# Neural-network predictions for real and hypothetical materials (not simulated directly)

* Hf in contact with AlGaN2(10-10): ML-r2SCAN with HSE06 band edges (remark: this method failed a lab check) n-type Schottky barrier height 1.42 eV
* RhAs in contact with β-Ga2O3(001): ML-r2SCAN with HSE06 band edges (remark: this method failed a lab check) n-type Schottky barrier height 1.14 eV